cubic Zr6Rh7Al16 (space group No. 225), Al and Rh on each other's sites, charge: 0 by ML-r2SCAN → ΔE for site exchange of a nearby atom pair 1.37 eV
triclinic Mg5ScGaTe2Se6 (space group No. 1), Ga and Sc on each other's sites, charge: 0 by ML-r²SCAN+rVV10 → ΔE for site exchange of a nearby atom pair 0.75 eV
orthorhombic BaGe2O3 (space group No. 54), Ge and Ba on each other's sites, charge: 0 by ML-r²SCAN+rVV10 → ΔE for site exchange of a nearby atom pair 3.58 eV
orthorhombic Lu2ZnO4 (space group No. 70), Lu and Zn on each other's sites, charge: 0 by ML-r2SCAN → ΔE for site exchange of a nearby atom pair 1.93 eV
Ta3RuSi3 (space group Pnma), Ru and Si on each other's sites, charge: 0 by ML-r2SCAN → ΔE for site exchange of a nearby atom pair 1.92 eV
monoclinic La5ScN6 (space group No. 12), Sc and La on each other's sites, charge: 0 by ML-r2SCAN → ΔE for site exchange of a nearby atom pair 0.66 eV
monoclinic C2H6ON2 (space group No. 14), H and C on each other's sites, charge: 0 by ML-r2SCAN → ΔE for site exchange of a nearby atom pair 0.94 eV
trigonal MnIrTeO6 (space group No. 163), Ir and Te on each other's sites, charge: 0 by ML-r2SCAN → ΔE for site exchange of a nearby atom pair 0.92 eV
Sc4GeSe4 (space group C2/m), Ge and Se on each other's sites, charge: 0 by ML-r²SCAN+rVV10 → ΔE for site exchange of a nearby atom pair 1.76 eV
tetragonal In4GeSb2Se (space group No. 121), Sb and Se on each other's sites, charge: 0 by ML-r²SCAN+rVV10 → ΔE for site exchange of a nearby atom pair -0.02 eV
Sc3GaAg3Sb4As2 (space group P2), Ga and Sc on each other's sites, charge: 0 by ML-r²SCAN+rVV10 → ΔE for site exchange of a nearby atom pair 1.28 eV
tetragonal Mo2Si (space group No. 140), Si and Mo on each other's sites, charge: 0 by ML-r2SCAN → ΔE for site exchange of a nearby atom pair 3.12 eV
tetragonal Zr5Al3VZn2Rh (space group No. 123), Rh and Zn on each other's sites, charge: 0 by ML-r2SCAN → ΔE for site exchange of a nearby atom pair 0.38 eV
orthorhombic MnPd4In (space group No. 63), Pd and In on each other's sites, charge: 0 by ML-r2SCAN → ΔE for site exchange of a nearby atom pair 0.93 eV
Na5CuF8 (space group Cmmm), F and Cu on each other's sites, charge: 0 by ML-r2SCAN → ΔE for site exchange of a nearby atom pair 5.36 eV
orthorhombic RaAg2SiS4 (space group No. 23), Si and Ra on each other's sites, charge: 0 by ML-r2SCAN → ΔE for site exchange of a nearby atom pair 4.96 eV